- YAl0.5In0.5O3/SrSn0.25Ti0.75O3 on SrTiO3(001): an ML model of a dielectric-dependent hybrid + SOC (remark: this method failed a lab check) CBO (SrSn0.25Ti0.75O3 − YAl0.5In0.5O3) -2.4 eV
- Sr0.5Pb0.5Zr0.75Hf0.25O3/LaAlxY1−xO3 (x = 0.5) heterojunction (substrate: Y0.5Bi0.5Sc0.25Lu0.75O3(001)): an ML model of a dielectric-dependent hybrid + SOC (remark: this method failed a lab check) CBO (LaAl0.5Y0.5O3 − Sr0.5Pb0.5Zr0.75Hf0.25O3) 1.8 eV